crystal  space group  case  functional  remark  trap level E$_{t}$ − E$_{v}$ (+1/0) [eV]
zinc(II) selenide  F$\bar{4}$3m  Se-on-Zn antisite defect  ML-hybrid DFT (HSE06)  further charges may be stable  0.6